A fitted model's guesses for real and hypothetical materials (not calculations).

| formula | space group | method | hole mass (along c) [m_e] |
|---|---|---|---|
| HBi<sub>2</sub>TaO<sub>6</sub> | R3 | ML-r²SCAN | 2.37 |
| Fe<sub>11</sub>Sc<sub>2</sub>Pu<sub>2</sub>O<sub>22</sub> | Amm2 | ML-r²SCAN+U | 12.5 |